Machine-learning estimates, not calculations

[ML-estimated HSE06] SnO2, +4 state of W interstitial, rutile: kinetic barrier to long-range diffusion = 1.57 eV
[ML-predicted r2SCAN] LaAlO3, +2 state of interstitially diffusing Pd, rhombohedral: migration barrier = 2.33 eV
[estimated r2SCAN] hafnon, HfSiO4, N substituting O and migrating via a O vacancy, q = +3: long-range migration barrier = 2.04 eV
[ML-r2SCAN] TiO2 (P42/mnm), Zr interstitial, q = +2, rutile: hopping barrier for long-range diffusion = 1.64 eV
[estimated HSE06] quartz-type GeO2, interstitial C, q = -2: migration barrier = 1.81 eV
[ML-r2SCAN] SiC (F-43m), migration of interstitial N, 3C, charge +2: migration barrier = 2.48 eV
[ML-estimated r2SCAN] ZrO2 (P42/nmc), vacancy-mediated Mg diffusion, tetragonal, on Zr's site, paired with a vacancy of Zr, charge -6: migration barrier = 2.63 eV
[estimated HSE06] bulk 2H-WSe2, interstitially diffusing Si with charge -2: migration barrier = 1.25 eV
[surrogate HSE06] GaP, diffusing Ca interstitials carrying total charge +2, zinc-blende: migration barrier = 1.48 eV
[ML-estimated HSE06] In2O3, diffusing Ga interstitials [+1], bixbyite: energy barrier for diffusion (excluding formation) = 1.22 eV
[ML-estimated r2SCAN] SiO2, mobile interstitial Zn carrying total charge +1, α-quartz: migration barrier = 0.11 eV
[ML-predicted HSE06] HfO2 (Pca21), -1 state of interstitially diffusing N, polar orthorhombic: diffusion barrier = 0.99 eV
[surrogate r2SCAN] Al2O3 (R-3c), Ta(i) in the 0 charge state, corundum: migration barrier = 2.19 eV
[surrogate HSE06] Ge (Fd-3m), 0 state of Se on interstitial sites, diamond-cubic: migration energy = 1.4 eV
[surrogate r2SCAN] TaC (Fm-3m), Ta-site Cd with an adjacent Ta vacancy, rock-salt: migration barrier = 4.18 eV
[ML-predicted r2SCAN] zinc-blende ZnS, interstitial Ru atom, q = +4: activation energy for migration = 1.62 eV
[ML-predicted r2SCAN] GaSb (F-43m), Si interstitial in the 0 charge state, zinc-blende: migration energy = 0.67 eV
[estimated r2SCAN] rock-salt TiC, Zn_Ti + V_Ti complex: migration enthalpy = 4.72 eV